Source of all values: a machine-learned model estimating the named method's output, not calculations or measurements. Some random noise has been added.

With exchange and correlation described by ML-estimated r2SCAN, the segregation energy (negative when the best interface site is more stable than a site inside the semiconductor) for an interstitial Al atom in the interfacial region of Ta$_{2}$Si/SiGe (001) (remark: an idealized interface) is -3.2 eV.
The film-substrate work of separation (including relaxation, with the impurity remaining on the surface where it is more stable) obtained with ML-estimated r2SCAN+rVV10 for a film of Al$_{3}$Sc (111) on SiC (11-20) (4H structure) with 4.7 Cr atoms per square nanometre at the interface (remark: this method failed its lab check) is about 2.97 J/m2.
For reference, the ML-estimated HSE06 binding energy of the complex (positive if bound) for neutral pair from neutral constituents for the Te-Sb pair (TeSe–SbSe) in 2H-WSe₂ (P6₃/mmc) is 0.6 eV.
The table lists the ML-estimated r2SCAN interface segregation energy (referenced to the dopant inside the semiconductor, negative if the best interface site attracts it) for HfGe on Si (110) with the Se_Si substitutional defect at the interface (remark: an idealized interface) as about -2.5 eV.
The ML-estimated HSE06 value of the binding energy (positive if they attract) (between neutral defects) for a substitutional sulfur impurity complexed with a substitutional magnesium impurity in diamond cubic Si (Fd-3m) is 2.6 eV.
Using ML-estimated HSE06, we find that the binding energy of the complex (neutral pair from neutral constituents, positive = bound) for In on Hf's site next to S on O's site in HfZrO4 (Pc, an ordered alloy) is 1.2 eV.
Checked the ML-estimated r2SCAN relaxed work of separation (cost per unit area of detaching the film, with the impurity on the more favourable face) for the Sb (0001)/LaGaO$_{3}$ (120) (orthorhombic perovskite structure) boundary decorated with 5.4 atoms/nm² of F (remark: not checked against measurements) and got 0.93 J/m2.
The ML-estimated r2SCAN number for the work of separation after relaxation of the Ir (001)-on-LiTaO$_{3}$ (10-10) (lithium niobate structure) interface carrying 11.4 atoms of B per square nanometre (remark: not checked against measurements) is 1.79 J/m2.
We report the ML-estimated r2SCAN energy of segregation (dopant at the optimal interface site minus dopant in the semiconductor) for the Zn_Ge substitutional defect at the junction of Sr and Ge (001) (remark: an idealized interface) as -1.1 eV.
The value we adopt for the ML-estimated HSE06 binding energy for neutral defects (energy cost of separating the pair) of a pair made of a S substitutional on Se and a Si substitutional on Se (SSe–SiSe) in 2H-WSe₂ is 0.2 eV.
